Estimates for ideal, clean interfaces

Formula & Theory & Remark & Work of separation [J/m²] \\
\hline
zirconium(10$\bar{1}$1)/rubidium hydride (110) & surrogate r2SCAN+rVV10 & this method failed a lab check: work of separation & 1.2 \\
nickel diantimonide (010)/AuSn(0001) & surrogate r2SCAN+rVV10 & - & 1.6 \\